Approximate values from a learned model for materials that may not exist

Q: What does ML-r2SCAN give for the CoPt/a-HfSiO4 interface, interfacial oxygen 4.5 nm⁻² (remark: a learned potential made the glass; this method failed a lab check)?
A: The effective work function is 5.79 eV.

Task: estimate the ML-r2SCAN result for the Hf3Mo/a-HfSiO4 interface (remark: a learned potential made the glass; this method failed a lab check).
Answer: effective work function 3.92 eV

Task: estimate the ML-r2SCAN result for the crystalline WCuC2/a-HfO2 interface, interfacial oxygen 2 nm⁻² (remark: a learned potential made the glass; this method failed a lab check).
Answer: effective work function 4.56 eV

Task: estimate the ML-r2SCAN result for the LaMg/a-ZrO2 interface, interfacial oxygen 7 nm⁻² (remark: a learned potential made the glass; this method failed a lab check).
Answer: effective work function 3.52 eV

Task: estimate the ML-r2SCAN result for the W3Re/a-ZrO2 interface (remark: a learned potential made the glass; this method failed a lab check).
Answer: effective work function 4.08 eV

Q: What does ML-r2SCAN give for the NbMn/a-Al2O3 interface (remark: a learned potential made the glass; this method failed a lab check)?
A: The effective work function is 3.90 eV.

Task: estimate the ML-r2SCAN result for the Lu3Ga/a-Al2O3 interface, interfacial oxygen 7 nm⁻² (remark: a learned potential made the glass; this method failed a lab check).
Answer: effective work function 3.23 eV

Q: What does ML-r2SCAN give for the Mg3Re/a-ZrO2 interface (remark: a learned potential made the glass; this method failed a lab check)?
A: The effective work function is 3.52 eV.